README: all listed values are machine-learned estimates of what the stated method would give and should not be cited as calculations or measurements. Some random noise has been added.

Note on the Au_i defect placed at the Lu-on-Si(110) interface (remark: an idealized interface): dopant segregation energy (best interface site relative to the semiconductor interior, negative if the interface is preferred) with surrogate r2SCAN is -3.5 eV.
Question: For Ni3Ge on SiGe(001) with interstitial Ru at the interface (remark: an idealized interface), what is the energy of segregation (dopant at the optimal interface site minus dopant in the semiconductor) in surrogate r2SCAN? Answer: about -2.15 eV.
In surrogate r2SCAN, the interface segregation energy (referenced to the dopant inside the semiconductor, negative if the best interface site attracts it) associated with substitutional Si on the Ge site at the boundary between Ge(001) and a film of Cr (remark: an idealized interface) is -0.1 eV.
Using surrogate r2SCAN, we find that the segregation energy (final minus initial energy as the dopant leaves the semiconductor interior for the best interface site) for a single S interstitial at the interface of Si(111) with an overlayer of VGe2 (remark: an idealized interface) is -2.54 eV.
Property: minimum segregation energy (interface minus semiconductor interior, at the most favourable site); system: Al on a host lattice site at the buried interface of TiAl (L10)-covered Si(111) (remark: an idealized interface); surrogate r2SCAN value: -1.2 eV.
The surrogate r2SCAN prediction for the bulk-to-interface transfer energy (dopant energy at the best interface site minus that in the semiconductor) of one Ti atom in an interstitial position sitting between the amorphous Ga2O3 film and the Si(001) surface (remark: an idealized interface; a learned potential made the glass) is -1.8 eV.
For the minimum segregation energy (interface minus semiconductor interior, at the most favourable site) of S at a site normally held by Si at an interface site in the amorphous Al0.9Mg0.1O1.45/SiGe(001) stack (remark: an idealized interface; a learned potential made the glass), surrogate r2SCAN yields -1.5 eV.
